Rough figures, taken from calculations and perturbed at random.

For the binding energy of the complex for neutral defects (positive means attraction) of C on Si's site next to a vacancy of Si in zinc-blende SiGe (F-43m, an ordered alloy) (remark: C_Si–v_Si(0) can rearrange into a lower defect; C_Si–v_Si can rearrange into a lower defect; C_Si(0) can rearrange into a lower defect), approximate hybrid DFT (HSE06) yields about -0.4 eV.
The short answer is that the approximate hybrid DFT (HSE06) binding energy of the complex for neutral defects (positive means attraction) for the $\mathrm{Bi_{Si}}$–$\mathrm{S_{Si}}$ complex in diamond cubic elemental silicon is about 1.5 eV.
When Al on Si's site next to a vacancy of O in HfSiO4 (I41/amd) is treated with approximate hybrid DFT (HSE06), the binding energy of the complex for neutral defects (positive means attraction) is about 3.64 eV.
Result for the $\mathrm{Hf_{Y}}$–$\mathrm{H_{i}}$ complex in cubic yttrium sesquioxide (Ia$\bar{3}$), approximate hybrid DFT (HSE06) level, binding energy of the complex for neutral defects (positive means attraction): about 3.69 eV.
Q: What is the approximate hybrid DFT (HSE06) binding energy of the complex for neutral defects (positive means attraction) for As on N's site next to F on N's site in wurtzite GaN (P63mc)? A: about 1.3 eV.
In the case of the $\mathrm{Al_{Zn}}$–$\mathrm{Al_{Zn}}$ complex in zinc-blende ZnS, the binding energy of the complex for neutral defects (positive means attraction) from approximate hybrid DFT (HSE06) is about 0.59 eV.
Next is the $\mathrm{V_{O}}$–$\mathrm{V_{O}}$ complex in cubic yttrium sesquioxide, where approximate hybrid DFT (HSE06) puts the binding energy of the complex for neutral defects (positive means attraction) at about -0.02 eV.
Entry for the $\mathrm{Sn_{Ga}}$–$\mathrm{Zn_{Ga}}$ complex in zinc-blende gallium monoarsenide: approximate hybrid DFT (HSE06) binding energy of the complex for neutral defects (positive means attraction) = about 1.4 eV.
In the case of the $\mathrm{Zn_{Cu}}$–$\mathrm{H_{i}}$ complex in red copper oxide (Pn$\bar{3}$m), the binding energy of the complex for neutral defects (positive means attraction) from approximate hybrid DFT (HSE06) is 1.13 eV.
System: the $\mathrm{C_{As}}$–$\mathrm{H_{i}}$ complex in zinc-blende gallium monoarsenide (F$\bar{4}$3m); functional: approximate hybrid DFT (HSE06); binding energy of the complex for neutral defects (positive means attraction): about 2.85 eV.
Based on approximate hybrid DFT (HSE06), the binding energy of the complex for neutral defects (positive means attraction) for C on Si's site next to a vacancy of Si in 4H-SiC (P63mc) (remark: C_Si–v_Si can rearrange into a lower defect; v_Si can rearrange into a lower defect) is estimated at 0.87 eV.
The approximate hybrid DFT (HSE06) binding energy of the complex for neutral defects (positive means attraction) for the $\mathrm{N_{O}}$–$\mathrm{W_{In}}$ complex in indium gallium zinc oxide (P2/m, an ordered alloy) is about 1.49 eV.
Approximate hybrid DFT (HSE06) binding energy of the complex for neutral defects (positive means attraction) for the $\mathrm{Al_{Zr}}$–$\mathrm{Sr_{Zr}}$ complex in baddeleyite (zirconium(IV) oxide) (remark: the host may rearrange around Al_Zr–Sr_Zr(0); the host may rearrange around Sr_Zr(0)): about 1.7 eV.
Our approximate hybrid DFT (HSE06) estimate of the binding energy of the complex for neutral defects (positive means attraction) for the $\mathrm{C_{O}}$–$\mathrm{C_{O}}$ complex in α-aluminum(III) oxide (remark: a level of C_O–C_O may be missing) is about 4.0 eV.
For the $\mathrm{N_{O}}$–$\mathrm{Sr_{Hf}}$ complex in m-hafnium(IV) oxide (remark: N_O–Sr_Hf(0) has rearranged away from the named sites; the host may rearrange around N_O–Sr_Hf(0); the host may rearrange around Sr_Hf(0)), the binding energy of the complex for neutral defects (positive means attraction) at the approximate hybrid DFT (HSE06) level of theory is about 3.3 eV.
What does approximate hybrid DFT (HSE06) give for the binding energy of the complex for neutral defects (positive means attraction) of Fe on Ga's site next to Mg on Ga's site in β-Ga2O3 (C2/m)? about 0.40 eV.
